* Zn0.3125Cd0.6875Se/In0.25Ga0.75As, pseudomorphic on InP(110): ML-HSE06 + spin-orbit coupling (remark: this method failed a lab check) electron barrier from the first layer into the second -0.1 eV
* Al0.1875Ga0.8125As0.875P0.125/Al0.9375Ga0.0625Sb on In0.125Ga0.875P(001): ML-HSE06 + spin-orbit coupling (remark: this method failed a lab check) electron barrier from the first layer into the second -0.6 eV
* AlAs/In0.0625Al0.4375Ga0.5As0.5P0.5, pseudomorphic on GaAs(001): ML-HSE06 + spin-orbit coupling (remark: this method failed a lab check) electron barrier from the first layer into the second 0.1 eV
* GaSb/MgSe0.625Te0.375, pseudomorphic on GaAs0.5Sb0.5(110): ML-HSE06 + spin-orbit coupling (remark: this method failed a lab check) electron barrier from the first layer into the second 0.3 eV
* In0.9375Al0.0625As/In0.25Al0.5Ga0.25Sb, pseudomorphic on GaSb(001): ML-HSE06 + spin-orbit coupling (remark: this method failed a lab check) electron barrier from the first layer into the second 1.3 eV
* In0.25Ga0.75As/In0.25Al0.6875Ga0.0625As, pseudomorphic on Al0.0625Ga0.9375As(001): ML-HSE06 + spin-orbit coupling (remark: this method failed a lab check) electron barrier from the first layer into the second 0.5 eV
* Ge/In0.1875Ga0.8125P0.8125Sb0.1875 on GaAs(001): ML-HSE06 + spin-orbit coupling (remark: this method failed a lab check) electron barrier from the first layer into the second 0.3 eV
* CdS/In0.0625Al0.9375As0.9375Sb0.0625, pseudomorphic on InP(110): ML-HSE06 + spin-orbit coupling (remark: this method failed a lab check) electron barrier from the first layer into the second 0.9 eV
* In0.6875Al0.3125P/GaAs0.5625P0.4375 on In0.25Al0.75As(001): ML-HSE06 + spin-orbit coupling (remark: this method failed a lab check) electron barrier from the first layer into the second -0.2 eV
* In0.5625Ga0.4375Sb/In0.6875Al0.3125As0.375Sb0.625, pseudomorphic on In0.25Al0.75Sb(001): ML-HSE06 + spin-orbit coupling (remark: this method failed a lab check) electron barrier from the first layer into the second 0.0 eV
* Zn0.5625Cd0.4375S/In0.125Al0.875As0.625P0.375, pseudomorphic on GaAs(001): ML-HSE06 + spin-orbit coupling (remark: this method failed a lab check) electron barrier from the first layer into the second 0.4 eV
* In0.5Ga0.5As/Cd0.1875Mg0.8125S0.4375Se0.5625, pseudomorphic on InP(001): ML-HSE06 + spin-orbit coupling (remark: this method failed a lab check) electron barrier from the first layer into the second 0.8 eV